# Values estimated by a neural network for possibly hypothetical materials

With ML-r²SCAN, we obtain for monoclinic Co3Sb5Ge in No. 12 a room-temperature resistivity of 48 uOhm cm. Calculations on a (101)-oriented orthorhombic Mg2PtO4 surface in No. 74 with ML-r²SCAN yield a VBM depth below vacuum of 3.71 eV. Calculations on trigonal Mg10(CN2)9Br2 in No. 164 with ML-r2SCAN+rVV10 yield a formation enthalpy of -0.82 eV atom⁻¹. With ML-r2SCAN with hybrid band edges, we obtain for the ML WSe2–amorphous AlTaO4 interface (remark: a learned potential made the glass; this method failed a lab check) an electron tunneling barrier of 0.73 eV. Calculations on a Cu(111) [Fm-3m]/InS(100) [Pnnm] stack with ML-r2SCAN+rVV10 with HSE06 band edges (remark: this method failed a lab check) yield a φBn of 0.06 eV. Calculations on gallium at the strontium position in orthorhombic Sr2Sn in No. 62 with ML-HSE (remark: further charges may be stable) yield an E(−/0) - E_VBM of 0.29 eV. Calculations on the SrSn0.5Zr0.5O3–LaIn0.25Sc0.75O3 heterointerface on a (001) PbHf0.75Ti0.25O3 substrate with an ML model of a dielectric-dependent hybrid with spin–orbit coupling (remark: this method failed a lab check) yield a ΔEc (second layer relative to the first layer) of 0.28 eV. Calculations on a (01-11)-oriented trigonal Cs2CeF6 surface in No. 164 (from the bulk band edges) with ML-r2SCAN+rVV10 yield a VBM depth below vacuum of 8.59 eV. Calculations on HfGa3 on β-Ga2O3(100) with ML-r2SCAN with HSE06 band edges (remark: this method failed a lab check) yield a φBn of 0.13 eV. Calculations on tetragonal Mg2Rh4AlGe in No. 123 with ML-r²SCAN yield a bulk modulus B0 of 179 GPa. With ML-r²SCAN, we obtain for hexagonal Mo4AlGeC2 in No. 187 a plasma frequency of 4.89 eV. Calculations on P2Te2S9 in Cc with ML-r2SCAN+rVV10 (remark: without LO-TO splitting) yield a highest-frequency Γ mode without LO–TO splitting of 614 1/cm. With ML-r2SCAN with HSE06's shift, we obtain for amorphous Ni54La33P13 oxide (remark: a learned potential made the glass; this method failed a lab check) an estimated Tauc-plot optical bandgap of 4.55 eV. Calculations on non-crystalline B–Mg–O (38.7 at.% B, 1.6 at.% Mg and 59.7 at.% O) with ML-r2SCAN+rVV10 (remark: a learned potential made the glass) yield a density of 2.05 g cm⁻³. Calculations on Ga in dilute solid solution in Rh with ML-r²SCAN yield a solution enthalpy referenced to the pure solute element of -1.23 eV. With ML-r²SCAN, we obtain for orthorhombic Ni5PdAl6 in No. 65 a bulk modulus B0 of 177 GPa. Calculations on a (001)-oriented triclinic Sn4SeS3 surface in No. 2 (from the bulk band edges) with ML-r2SCAN+rVV10 yield a VBM depth below vacuum of 4.73 eV. With ML-GGA-PBEsol, we obtain for trigonal CuNiTe2 in No. 164 a bulk modulus B0 of 96 GPa. Calculations on boron at the germanium position in monoclinic Li2CdGeTe3O in No. 8 with ML-HSE (remark: further charges may be stable) yield an E(−/0) - E_VBM of 0.29 eV. Calculations on tungsten in tantalum at 600 K with ML-r²SCAN yield a ΔG_seg (bulk → GB) of -0.13 eV. With ML-G0W0 with spin-orbit coupling, we obtain for orthorhombic La3CuSiS7 in No. 25 an estimated band gap of 2.72 eV. Calculations on a neutral chromium monovacancy in cubic Cr3Co8Si5 in No. 221 (chromium chemical potential at its upper limit) with ML-r²SCAN yield a ΔEf of 1.07 eV. Calculations on trigonal TiSnO3 in No. 163 with ML-HSE yield an electronic dielectric constant of 5.18. With ML-r2SCAN+rVV10, we obtain for non-crystalline Zn–Zr–O–N (43.7 at.% Zn, 7.7 at.% Zr, 27.7 at.% O and 20.9 at.% N) (remark: a learned potential made the glass) a density of 5.46 g cm⁻³. With ML-r2SCAN with HSE06 band edges, we obtain for RuGa/AlAs(001) (remark: this method failed a lab check) a φBn of 1.00 eV. With ML-r²SCAN, we obtain for a (100)-oriented tetragonal Mg2CrPd5B2 surface in No. 127 a r2SCAN-calculated adsorption energy E_ads for CO of -1.39 eV. Calculations on orthorhombic NaHf3Co4 in No. 65 with ML-r²SCAN yield an estimated band gap of 0.00 eV. Calculations on TiRe(110) [Pm-3m] grown on CaP(10-10) [P-62m] with ML-r2SCAN+rVV10 (remark: this method failed a lab check) yield a work per unit area to separate the interface into two free surfaces of 2.81 J/m2. With an ML model of a dielectric-dependent hybrid with spin–orbit coupling, we obtain for the NaNbO3–LaScO3 heterointerface on a (001) KSbO3 substrate (remark: this method failed a lab check) a ΔEv (first layer relative to the second layer) of 0.03 eV. Calculations on a (0001)-oriented hexagonal Ti2TlC surface in No. 194 with ML-RPBE yield a ΔE_O (RPBE) of -3.13 eV. Calculations on the (103) surface of NaAl(SO4)2 in P-42m with ML-r²SCAN yield a VBM depth below vacuum of 7.75 eV. Calculations on a neutral oxygen monovacancy in monoclinic MgMnScO4 in No. 8 (oxygen chemical potential at its upper limit) with ML-r2SCAN+U yield a ΔEf of 4.17 eV.